Estimates from a network trained on simulations for materials that may not exist (not first-principles results).

ML-DFT (r2SCAN) gives Pd₄Au₃Ge in #139 a minimum unscreened plasma frequency of 4.68 eV.